Machine-learning estimates, not calculations

ML-predicted r2SCAN+rVV10 predicts that I41/amd LuPO4(110) on I41/amd HfSiO4(110) has a work of interfacial separation of 1.43 J/m2.